Estimates, from a fitted model

The ML-estimated electrical resistivity of Ta0.68Nb0.32C [Fm-3m] is 34 μΩ cm (room temperature).

The ML-estimated electrical resistivity of Ta2Sn [I4/mcm] is 310 μΩ cm (room temperature).